# Output of a DFT surrogate

Within ML-r2SCAN+rVV10 with HSE06 band edges, the In (001)–1L MoS₂ interface (remark: this method failed a lab check) is found to have an n-SBH of 0.3 eV.